Estimates from a network trained on simulations.

When the thallium yttrium actinium selenide Tl2YAcSe4 [P2/m] is calculated with ML-r2SCAN, the hole mass is 0.34 m_e.
We ran ML-r2SCAN+rVV10 on SrCa5Se6 [C2/m] and found that its hole mass is 0.75 m_e.
When RhBrCl2 [C2/m] is calculated with ML-r2SCAN+rVV10, the hole mass is 2.49 m_e.
We ran ML-r2SCAN on the mercury aluminum selenide HgAl2Se2 [R-3m] and found that its hole mass is 0.52 m_e.
We ran ML-r2SCAN on the cesium barium lithium fluoride Cs2Ba2LiF7 [P-1] and found that its hole mass is 11.4 m_e.
We ran ML-r2SCAN on Fe2CuAs2P4O12 [P42/mbc] and found that its hole mass is 21.4 m_e.
We ran ML-r2SCAN+rVV10 on C12H15Cl2O4B [P21] and found that its hole mass is 9.7 m_e.
We ran ML-r2SCAN+rVV10 on Ca3Na3Sb2As [P-62m] and found that its hole mass is 0.44 m_e.
We ran ML-r2SCAN on KBiO5S [I-4] and found that its hole mass is 1.56 m_e.
We ran ML-r2SCAN on MnGeOSe [P21/c] and found that its hole mass is 1.24 m_e.
We ran ML-r2SCAN on BaLa2Ni2I2O11 [P-1] and found that its hole mass is 3.5 m_e.
When GdLiPo2 [R-3m] is calculated with ML-r2SCAN+rVV10, the hole mass is 0.45 m_e.
When Li2CoH5 [Cmcm] is calculated with ML-r2SCAN, the hole mass is 5.9 m_e.
When Y2La2SrBaS8 [Cmcm] is calculated with ML-r2SCAN+rVV10, the hole mass is 1.23 m_e.
When C3O2S2F4 [P21/c] is calculated with ML-r2SCAN+rVV10, the hole mass is 7.1 m_e.
When the sodium thallium chloride Na3TlCl4 [Pm-3m] is calculated with ML-r2SCAN+rVV10, the hole mass is 0.41 m_e.